Neural-network predictions.

1. Cs2Mg10InTeSe2 [Ima2]: ML-DFT (r2SCAN) vm 2.33 km/s
2. Cu2AlSnTe4 [I-42m, no. 121]: ML-r2SCAN+rVV10 vm 1.59 km/s